LaGe–SiGe(001) interface | ML-r2SCAN | interface energy E_int 0.45 J/m2
Ti₂N–Si(111) interface, with Au segregated at the interface | ML-r2SCAN | interface energy E_int 0.82 J/m2
TaRu–diamond(001) interface | ML-r2SCAN | interface energy E_int 3.47 J/m2
Pd₃B–AlGaN₂(0001) interface | ML-r2SCAN | interface energy E_int 1.35 J/m2
AuSn–GaN(0001̄) interface | ML-r2SCAN | interface energy E_int 1.31 J/m2
Cr on GaSb(110) | ML-r2SCAN | interface energy E_int 1.57 J/m2
ZrIr₃–ZnO(0001) interface | ML-r2SCAN | interface energy E_int -0.60 J/m2
VNi2Ga on AlN(000-1) | ML-r2SCAN | interface energy E_int 2.15 J/m2